Machine-learning estimates, not calculations

ML-estimated HSE06 run on cuprite Cu2O, complex of In substituting for Cu and an In_Cu substitution (remark: shallow levels aren't counted) finished: transition level above valence band (+2/+1) = 0.74 eV
surrogate r2SCAN run on Si2N2O, Lu_i, q = +3, orthorhombic finished: rate-limiting migration barrier = 1.38 eV
surrogate HSE06 run on C [Fd-3m], Te_C bound to a nearest-neighbour C vacancy in charge state -1, diamond-cubic finished: migration barrier = 10.15 eV
estimated HSE06 run on bixbyite In2O3, Sn-on-In substitution directly beside a single P atom replacing In finished: binding energy of the complex formed via P_In(+2) + Sn_In(+1) → P_In–Sn_In(+3) = -0.4 eV
ML-estimated HSE06 run on wurtzite ZnO [P63mc], Ga-on-Zn substitution in the first coordination shell of an interstitial Li atom finished: pair binding energy at total charge +2 = -0.56 eV
ML-HSE06 run on 4H-SiC, nearest-neighbour pair of one Te atom in place of a host Si atom and a single B atom replacing C finished: binding energy associated with B_C(-1) + Te_Si(+2) → B_C–Te_Si(+1) = 1.87 eV
ML-HSE06 run on HfO2 [P21/c], N migration by the vacancy mechanism, monoclinic, on O's site, paired with a vacancy of O, charge +1 finished: diffusion barrier = 2.31 eV
surrogate HSE06 run on wurtzite BeO [P63mc], phosphorus substituting for beryllium beside substitutional boron on the beryllium sublattice finished: binding energy (positive if they attract) (B_Be(-1) + P_Be(-3) → B_Be–P_Be(-4)) = 0.65 eV
ML-HSE06 run on sapphire (Al2O3), nearest-neighbor pair of an aluminum vacancy and substitutional arsenic on the oxygen sublattice (remark: shallow levels aren't counted) finished: transition level above valence band (0/-1) = 3.03 eV
ML-HSE06 run on MgO [Fm-3m], migration of interstitial Na, rock-salt, charge +1 finished: migration barrier = 1.01 eV
ML-HSE06 run on monoclinic ZrO2 [P21/c], As on the Zr sublattice in the first coordination shell of a single Ga atom replacing Zr finished: binding energy when E_F lies at mid-gap = 0.57 eV
estimated HSE06 run on rutile SnO2, Si at a site normally held by O with a single Nb atom replacing Sn as its nearest neighbour finished: binding energy of the +7 complex = -1.17 eV
ML-estimated HSE06 run on In0.5Ga0.5As, with In and Ga in alternate (001) planes (the real alloy is mostly random), one O atom in place of a host As atom in the first coordination shell of Be at an interstitial site finished: binding energy (positive if they attract) (between neutral defects) = 0.5 eV
ML-predicted r2SCAN run on AlN, +1 state of interstitially diffusing B, wurtzite finished: migration barrier = 1.28 eV
ML-HSE06 run on zinc-blende ZnS [F-43m], complex of a B_Zn substitution and a Sn_Zn substitution finished: charge-neutral pair binding energy = 0.65 eV
ML-HSE06 run on InGaZnO4 [P2/m], Sb on Zn's site next to Zr on Ga's site, an ordered alloy (remark: shallow levels aren't counted) finished: ε(+4/+2) referenced to the valence band edge = 1.78 eV
ML-predicted HSE06 run on GaN [P63mc], Au(i) with charge -1, wurtzite finished: migration barrier = 1.18 eV
ML-r2SCAN run on BN, interstitially diffusing Cr, q = 0, zinc-blende finished: migration barrier = 2.35 eV
ML-predicted r2SCAN run on Si3N4 [P63/m], gallium migration by the interstitial mechanism, β-phase, charge +3 finished: rate-limiting migration barrier = 0.13 eV
surrogate r2SCAN run on TiC, Ru_C–V_C pair, rock-salt finished: migration enthalpy = 4.91 eV
surrogate HSE06 run on α-SnO [P4/nmm], In_Sn-Re_Sn complex (remark: shallow levels aren't counted) finished: energy of the +2/+1 transition below the conduction band bottom = 0.25 eV
ML-predicted r2SCAN run on orthorhombic NiSi, substitutional N on the Si sublattice diffusing with a Si vacancy finished: diffusion barrier = 1.6 eV
ML-estimated HSE06 run on low quartz (SiO2), N_i defect next to the S_O substitutional defect finished: binding energy of the pair in charge state +2 = 1.01 eV
surrogate HSE06 run on monoclinic Ga2O3, one Mo atom in place of a host Ga atom next to one Mo atom in place of a host Ga atom finished: association energy for Mo_Ga(0) + Mo_Ga(+1) → Mo_Ga–Mo_Ga(+1) = 0.12 eV